Neural-network predictions

We ran ML-r2SCAN with HSE06 band edges on Mg on the In site (Mg_In) in ZnInGaO4 [Cmcm] (in the growth that favours it most) (remark: further charges may be stable) and found that its defect formation energy E^f for a mid-gap Fermi level is 1.0 eV.
We ran ML-r2SCAN with HSE06 band edges on Mg on the Li site (Mg_Li) in Li2Tl2PuS4 [C2/m] (in the growth that favours it most) (remark: further charges may be stable) and found that its defect formation energy E^f for a mid-gap Fermi level is 0.1 eV.
When F on S's site in Hg2CdBeS4 [I-42m] (in the growth that favours it most) is calculated with ML-r2SCAN with HSE06 band edges (remark: further charges may be stable), the defect formation energy E^f for a mid-gap Fermi level is 1.1 eV.
When a vacant S site (Va_S) in Cu2CdGe3S8 [P2] (in the growth that favours it most) is calculated with ML-r2SCAN+rVV10 with HSE06 band edges (remark: further charges may be stable), the defect formation energy E^f for a mid-gap Fermi level is 1.0 eV.
We ran ML-r2SCAN with HSE06 band edges on Ga on the Ge site (Ga_Ge) in SrCu2GeS4 [P3221] (in the growth that favours it most) (remark: further charges may be stable) and found that its defect formation energy E^f for a mid-gap Fermi level is -0.1 eV.
When a Pu-on-F antisite defect (Pu_F) in RbNaPuF6 [P-31c] (in the growth that favours it most) is calculated with ML-r2SCAN+rVV10 with HSE06 band edges (remark: further charges may be stable), the defect formation energy E^f for a mid-gap Fermi level is 1.9 eV.
When Ho on Na's site in NaLiSb2Se4 [R-3m] (in the growth that favours it most) is calculated with ML-r2SCAN+rVV10 with HSE06 band edges (remark: further charges may be stable), the defect formation energy E^f for a mid-gap Fermi level is 0.2 eV.
When Al on the Ge site (Al_Ge) in BaGa2Ge2O8 [P21/c] (in the growth that favours it most) is calculated with ML-r2SCAN with HSE06 band edges (remark: further charges may be stable), the defect formation energy E^f for a mid-gap Fermi level is 1.0 eV.
When a vacant Bi site (Va_Bi) in Bi2Sc4O9 [Fdd2] (in the growth that favours it most) is calculated with ML-r2SCAN with HSE06 band edges (remark: further charges may be stable), the defect formation energy E^f for a mid-gap Fermi level is 0.8 eV.
We ran ML-r2SCAN with HSE06 band edges on Ga vacancy in CdGa2S4 [I-4] (in the growth that favours it most) (remark: further charges may be stable) and found that its defect formation energy E^f for a mid-gap Fermi level is 2.8 eV.
When a Sb-on-Ga antisite defect (Sb_Ga) in Sr2GaSbO6 [R-3] (in the growth that favours it most) is calculated with ML-r2SCAN with HSE06 band edges (remark: further charges may be stable), the defect formation energy E^f for a mid-gap Fermi level is -1.3 eV.
When a H interstitial (H_i) in Hg2ZnS3 [P212121] (in the growth that favours it most) is calculated with ML-r2SCAN with HSE06 band edges (remark: further charges may be stable), the defect formation energy E^f for a mid-gap Fermi level is 0.7 eV.
When Si on Al's site in Ba3Al3As5 [R-3c] (in the growth that favours it most) is calculated with ML-r2SCAN+rVV10 with HSE06 band edges (remark: further charges may be stable), the defect formation energy E^f for a mid-gap Fermi level is 0.7 eV.
We ran an ML model of the study of a defect (r2SCAN, against HSE06's band edges) on interstitial B in Hg3(AlO3)2 [Pnnm] (remark: further charges may be stable) and found that its defect formation energy E_f (E_F at midgap, most favorable chemical potentials) is 3.1 eV.
We ran ML-r2SCAN+rVV10 with HSE06 band edges on a H interstitial (H_i) in Zr3Sn2Se8 [C2/m] (in the growth that favours it most) (remark: further charges may be stable) and found that its defect formation energy E^f for a mid-gap Fermi level is 1.1 eV.
When B on Si's site in BeSiN2 [Pna21] is calculated with an ML model of the study of a defect (r2SCAN, against HSE06's band edges) (remark: further charges may be stable), the defect formation energy E_f (E_F at midgap, most favorable chemical potentials) is 1.1 eV.
When Ca on the La site (Ca_La) in LaBi3Te6 [P21/m] (in the growth that favours it most) is calculated with ML-r2SCAN+rVV10 with HSE06 band edges (remark: further charges may be stable), the defect formation energy E^f for a mid-gap Fermi level is 0.2 eV.
When N on O's site in Ba2MgWO6 [Fm-3m] (in the growth that favours it most) is calculated with ML-r2SCAN with HSE06 band edges (remark: further charges may be stable), the defect formation energy E^f for a mid-gap Fermi level is 1.7 eV.
When Cu on the Ga site (Cu_Ga) in K6Na3GaSb4 [P63/mmc] (in the growth that favours it most) is calculated with ML-r2SCAN+rVV10 with HSE06 band edges (remark: further charges may be stable), the defect formation energy E^f for a mid-gap Fermi level is 0.8 eV.
When Zr on the Hf site (Zr_Hf) in Hf3PbO8 [P2] (in the growth that favours it most) is calculated with ML-r2SCAN with HSE06 band edges (remark: further charges may be stable), the defect formation energy E^f for a mid-gap Fermi level is 0.3 eV.
When a Ge-on-Ba antisite defect (Ge_Ba) in BaGe(AcO3)2 [R-3c] (in the growth that favours it most) is calculated with ML-r2SCAN with HSE06 band edges (remark: further charges may be stable), the defect formation energy E^f for a mid-gap Fermi level is 2.1 eV.
When Nd on the Mg site (Nd_Mg) in MgGaAlO4 [P4122] is calculated with an ML model of the study of a defect (r2SCAN, against HSE06's band edges, with one trapped carrier's self-interaction removed) (remark: further charges may be stable), the defect formation energy E_f (E_F at midgap, most favorable chemical potentials) is 2.1 eV.
We ran ML-r2SCAN with HSE06 band edges on Cr on the Sc site (Cr_Sc) in ScAuSn [F-43m] (in the growth that favours it most) (remark: further charges may be stable) and found that its defect formation energy E^f for a mid-gap Fermi level is 0.7 eV.
When the P self-interstitial (P_i) in TiP2O7 [P42mc] (in the growth that favours it most) is calculated with ML-r2SCAN with HSE06 band edges (remark: further charges may be stable), the defect formation energy E^f for a mid-gap Fermi level is 0.8 eV.
When Se on the O site (Se_O) in tetragonal TbPO4 (in the growth that favours it most) is calculated with ML-r2SCAN with HSE06 band edges (remark: further charges may be stable), the defect formation energy E^f for a mid-gap Fermi level is 2.5 eV.
We ran an ML model of the study of a defect (r2SCAN, against HSE06's band edges) on interstitial Cu in SrCa3O4 [Cmmm] (remark: further charges may be stable) and found that its defect formation energy E_f (E_F at midgap, most favorable chemical potentials) is 3.7 eV.
When N on Se's site in Ag2MgGeSe4 [I-4] is calculated with an ML model of the study of a defect (r2SCAN+rVV10, against HSE06's band edges) (remark: further charges may be stable), the defect formation energy E_f (E_F at midgap, most favorable chemical potentials) is 2.7 eV.
When interstitial H in TbSb3S6 [P21/m] is calculated with an ML model of the study of a defect (r2SCAN+rVV10, against HSE06's band edges) (remark: further charges may be stable), the defect formation energy E_f (E_F at midgap, most favorable chemical potentials) is 1.0 eV.
When an Al interstitial (Al_i) in BiIn3S4 [Cc] is calculated with an ML model of the study of a defect (r2SCAN+rVV10, against HSE06's band edges) (remark: further charges may be stable), the defect formation energy E_f (E_F at midgap, most favorable chemical potentials) is 0.2 eV.
When a K interstitial (K_i) in Sr2SiO4 [P21/c] (in the growth that favours it most) is calculated with ML-r2SCAN with HSE06 band edges (remark: further charges may be stable), the defect formation energy E^f for a mid-gap Fermi level is 2.6 eV.
We ran ML-r2SCAN with HSE06 band edges on Co on the Ti site (Co_Ti) in Sr6TiO8 [Fm-3m] (in the growth that favours it most) (remark: further charges may be stable) and found that its defect formation energy E^f for a mid-gap Fermi level is 0.5 eV.
We ran an ML model of the study of a defect (r2SCAN, against HSE06's band edges) on Mn on B's site in B4C [Cm] (remark: further charges may be stable) and found that its defect formation energy E_f (E_F at midgap, most favorable chemical potentials) is 2.6 eV.